Q: What does ML-r²SCAN give for a-Si–Ta–Zr–La–O–N (13.6 at.% Si, 8.6 at.% Ta, 6.8 at.% Zr, 6.8 at.% La, 47.5 at.% O and 16.7 at.% N) (remark: a learned potential made the glass)?
A: The DC dielectric constant is 16.

Task: estimate the ML-r²SCAN result for a-Ti–Ba–O (24 at.% Ti, 14.1 at.% Ba and 62 at.% O) (remark: a learned potential made the glass).
Answer: DC dielectric constant 18

Task: estimate the ML-r²SCAN result for amorphous Zn34Te51As15 (remark: a learned potential made the glass).
Answer: DC dielectric constant 18

Q: What does ML-r²SCAN give for a-Si–B–Ti–O (18.8 at.% Si, 8.7 at.% B, 7.3 at.% Ti and 65.2 at.% O) (remark: a learned potential made the glass)?
A: The DC dielectric constant is 5.2.

Q: What does ML-r²SCAN give for amorphous Nb51Hf45Y4 oxide (remark: a learned potential made the glass)?
A: The DC dielectric constant is 20.

Q: What does ML-r²SCAN give for a-AgTeSe (atomic ratio Ag:Te:Se = 17:31:52) (remark: a learned potential made the glass)?
A: The DC dielectric constant is 28.

Task: estimate the ML-r²SCAN result for a-NbGeS (atomic ratio Nb:Ge:S = 30:39:31) (remark: a learned potential made the glass).
Answer: DC dielectric constant 20

Q: What does ML-r²SCAN give for a-Hf–Sr–O (32.2 at.% Hf, 1.7 at.% Sr and 66.1 at.% O) (remark: a learned potential made the glass)?
A: The DC dielectric constant is 19.

Q: What does ML-r²SCAN give for amorphous Al18Te58Se24 (remark: a learned potential made the glass)?
A: The DC dielectric constant is 23.

Q: What does ML-r²SCAN give for a-Al–B–Si–O (16.5 at.% Al, 13.4 at.% B, 8.4 at.% Si and 61.7 at.% O) (remark: a learned potential made the glass)?
A: The DC dielectric constant is 5.2.

Task: estimate the ML-r²SCAN result for amorphous Al53B28Ca13Si6 oxide (remark: a learned potential made the glass).
Answer: DC dielectric constant 7.1

Task: estimate the ML-r²SCAN result for a-Al–Hf–P–O (20.1 at.% Al, 11.5 at.% Hf, 4.3 at.% P and 64 at.% O) (remark: a learned potential made the glass).
Answer: DC dielectric constant 11

Task: estimate the ML-r²SCAN result for a-Al–Mg–Si–O (24 at.% Al, 16.7 at.% Mg, 2.1 at.% Si and 57.1 at.% O) (remark: a learned potential made the glass).
Answer: DC dielectric constant 9

Task: estimate the ML-r²SCAN result for a-W–Si–Lu–O (15.9 at.% W, 10.8 at.% Si, 1.7 at.% Lu and 71.7 at.% O) (remark: a learned potential made the glass).
Answer: DC dielectric constant 7.2

Task: estimate the ML-r²SCAN result for a-Nb–Y–Ca–O–N (28 at.% Nb, 3 at.% Y, 2.3 at.% Ca, 46.7 at.% O and 20 at.% N) (remark: a learned potential made the glass).
Answer: DC dielectric constant 28

Task: estimate the ML-r²SCAN result for a-AsSe (atomic ratio As:Se = 27:73) (remark: a learned potential made the glass).
Answer: DC dielectric constant 10

Task: estimate the ML-r²SCAN result for a-GeAsS (atomic ratio Ge:As:S = 17:3:80) (remark: a learned potential made the glass).
Answer: DC dielectric constant 5.4

Task: estimate the ML-r²SCAN result for a-Ge₄Te₅S (remark: a learned potential made the glass).
Answer: DC dielectric constant 25

Task: estimate the ML-r²SCAN result for amorphous Si68Mg17Zr15 oxide (remark: a learned potential made the glass).
Answer: DC dielectric constant 6.5

Q: What does ML-r²SCAN give for a-Si–Zr–Mg–B–O–N (18.8 at.% Si, 9.8 at.% Zr, 7.4 at.% Mg, 3.1 at.% B, 43.8 at.% O and 17 at.% N) (remark: a learned potential made the glass)?
A: The DC dielectric constant is 11.

Task: estimate the ML-r²SCAN result for a-W–Zr–Si–O (19.1 at.% W, 5.7 at.% Zr, 2.2 at.% Si and 73 at.% O) (remark: a learned potential made the glass).
Answer: DC dielectric constant 11

Task: estimate the ML-r²SCAN result for amorphous Ca38Fe34Nb28 oxide (remark: a learned potential made the glass).
Answer: DC dielectric constant 17

Q: What does ML-r²SCAN give for a-Nb–K–O (26.3 at.% Nb, 5.4 at.% K and 68.4 at.% O) (remark: a learned potential made the glass)?
A: The DC dielectric constant is 21.

Q: What does ML-r²SCAN give for a-Hf–Zr–Al–O (13.6 at.% Hf, 12.2 at.% Zr, 9.1 at.% Al and 65.2 at.% O) (remark: a learned potential made the glass)?
A: The DC dielectric constant is 18.